Estimated by a model fitted to DFT

ML-r²SCAN+rVV10 gives a film of CoGa(111) on PaIr3(100) a work of separation W_sep of 4.39 J m⁻². ML-r²SCAN+rVV10 predicts that a film of hafnium(10-11) on gallium arsenide (110) (remark: this method failed a lab check: work of separation) has a work of separation W_sep of 2.61 J m⁻². ML-r²SCAN+rVV10 gives a film of iron trigallide (101) on magnesium chloride (0001) a work of separation W_sep of 0.21 J m⁻². ML-r²SCAN+rVV10 gives a film of gold(110) on ruthenium diarsenide (101) (remark: this method failed a lab check: work of separation) a work of separation W_sep of 2 J m⁻². ML-r²SCAN+rVV10 predicts that a film of zinc(0001) on magnesium metagermanate (11-1) (remark: this method failed a lab check: work of separation) has a work of separation W_sep of 0.79 J m⁻². ML-r²SCAN+rVV10 gives a film of Pd3Te2(110) on strontium molybdate (101) (remark: this method failed a lab check: work of separation) a work of separation W_sep of 0.48 J m⁻². ML-r²SCAN+rVV10 predicts that a film of HfRu(111) on CaZn2P2(0001) (remark: this method failed a lab check: work of separation) has a work of separation W_sep of 2.94 J m⁻². ML-r²SCAN+rVV10 predicts that P-62m TaN(10-10) on Pnma CaSnO3(001) (remark: this method failed a lab check: work of separation) has a work of separation W_sep of 3.41 J m⁻². ML-r²SCAN+rVV10 gives a film of gallium(100) on niobium monoboride (111) a work of separation W_sep of 2.9 J m⁻². ML-r²SCAN+rVV10 gives a film of tungsten disilicide (001) on Ca3PN(100) (remark: this method failed a lab check: work of separation) a work of separation W_sep of 2.3 J m⁻². ML-r²SCAN+rVV10 gives a film of sodium iodide (110) on calcium zirconate (100) a work of separation W_sep of 0.58 J m⁻². ML-r²SCAN+rVV10 predicts that P6/mmm ZrB2(0001) on P4/mbm Ta3B2(100) has a work of separation W_sep of 5.47 J m⁻². ML-r²SCAN+rVV10 gives Cmmm Ta5B6(010) on Fm-3m NiSi2(111) a work of separation W_sep of 3.35 J m⁻². ML-r²SCAN+rVV10 predicts that a film of triiron silicide (110) on copper gallium diselenide (101) (remark: this method failed a lab check: work of separation) has a work of separation W_sep of 1.64 J m⁻². ML-r²SCAN+rVV10 predicts that Fm-3m PtIn2(111) on P-3m1 PdTe2(0001) has a work of separation W_sep of 1.06 J m⁻². ML-r²SCAN+rVV10 predicts that a film of Cu2CdSnTe4(001) on lithium iodide (100) has a work of separation W_sep of 0.38 J m⁻². ML-r²SCAN+rVV10 gives I4/mmm Mn2Au(001) on Ibam Ti6Ge5(110) a work of separation W_sep of 3.26 J m⁻². ML-r²SCAN+rVV10 predicts that a film of zirconium dodecaboride (111) on tin selenide (100) [Pnma] (remark: this method failed a lab check: work of separation) has a work of separation W_sep of 1.13 J m⁻². ML-r²SCAN+rVV10 gives a film of titanium diboride (10-12) on lithium selenide (110) (remark: this method failed a lab check: work of separation) a work of separation W_sep of 1.23 J m⁻². ML-r²SCAN+rVV10 predicts that a film of divanadium carbide (111) on PdCoO2(0001) has a work of separation W_sep of 5.11 J m⁻². ML-r²SCAN+rVV10 gives a film of LuIr2(110) on thulium(0001) a work of separation W_sep of 4.47 J m⁻². ML-r²SCAN+rVV10 gives a film of gallium arsenide (111)A on barium trisulfide (100) a work of separation W_sep of 0.99 J m⁻². ML-r²SCAN+rVV10 gives a film of potassium(111) on TiTc(100) a work of separation W_sep of 1.08 J m⁻². ML-r²SCAN+rVV10 gives a film of tricalcium tungstate (010) on potassium oxide (110) a work of separation W_sep of 1.27 J m⁻². ML-r²SCAN+rVV10 gives a film of tantalum digermanide (10-10) on Cu2CdSiTe4(110) (remark: this method failed a lab check: work of separation) a work of separation W_sep of 1.49 J m⁻². ML-r²SCAN+rVV10 predicts that a film of Pd3Te2(110) on HfRu(111) has a work of separation W_sep of 3.54 J m⁻². ML-r²SCAN+rVV10 predicts that I4/mcm Ba3SiO5(112) on 4H SiC(11-20) has a work of separation W_sep of 0.45 J m⁻². ML-r²SCAN+rVV10 gives a film of TbMg(111) on praseodymium dihydride (111) a work of separation W_sep of 1.5 J m⁻². ML-r²SCAN+rVV10 predicts that a film of germanium monosulfide (001) on MgTe2O5(001) has a work of separation W_sep of 0.29 J m⁻². ML-r²SCAN+rVV10 gives a film of actinium oxide (0001) on silica(001) [I-42d] a work of separation W_sep of 2 J m⁻². ML-r²SCAN+rVV10 gives P63/mmc VP(10-10) on Fm-3m TbN(100) (remark: this method failed a lab check: work of separation) a work of separation W_sep of 1.42 J m⁻². ML-r²SCAN+rVV10 gives a film of ScPt3(111) on FeCo(110) a work of separation W_sep of 3.84 J m⁻².